We used a machine-learned model to estimate what the named method would give for every value below; these are not calculations or measurements. Some random noise has been added.

Based on ML-HSE06, the incremental interstitial binding energy for the complex formed when an extra Cl atom between lattice sites joins a vacant site bordered by two B in substitutional positions in Ge (remark: all defects neutral) is estimated at about 3.97 eV.
[ML-HSE06] The defect-defect binding energy for a pair of adjacent defects in monoclinic ZrO2 comprising the Ta_Zr substitutional defect and interstitial Fe (remark: all defects neutral) is 0.5 eV.
Density functional theory with ML-HSE06 puts the total neutral-cluster binding energy for a vacancy whose nearest neighbours include one P and one Zn in Si (Fd-3m) at 3.81 eV.
Turning to CoSi2(111) (fluorite structure) covered first with O at 13.1 atoms per nm² and then with AgMg(110) (remark: this method has passed no lab check, and failed one on pairs that react), the ML-r2SCAN+rVV10 work of separation after relaxation amounts to 3.92 J/m2.
At the ML-HSE06 level, the binding energy (separated minus paired, all defects neutral) for an extra Ag atom between lattice sites in the first coordination shell of vanadium at a site normally held by Si in Si is 0.89 eV.
With exchange and correlation described by ML-r2SCAN, the bulk-to-interface segregation energy for a single Sn atom replacing Si at the interface of amorphous HfO2 on Si(001) (remark: an idealized interface; a learned potential made the glass) is -0.1 eV.
Based on ML-HSE06, the binding energy (cost of moving the two defects far apart, all species neutral) for the Ru_i defect next to one H atom in an interstitial position in Cu2O is estimated at 2.06 eV.
According to ML-r2SCAN, the work of separation (relaxed, with the impurity staying on whichever surface gives the lower energy) for an overlayer of Pd(001) on tugarinovite-type MoO2(-101) with 6.8e14 Cl atoms per square centimetre at the buried interface (remark: not checked against measurements) equals about 0.2 J/m2.
The value we adopt for the ML-HSE06 binding energy (separated minus paired, all defects neutral) of a single Re atom replacing In adjacent to one Ba atom in place of a host In atom in InP (F-43m) is 1.1 eV.
Our ML-HSE06 estimate of the binding energy for rutile SnO2 with a single Zr interstitial sitting right next to Bi occupying one Sn site (remark: all defects neutral) is 1.8 eV.
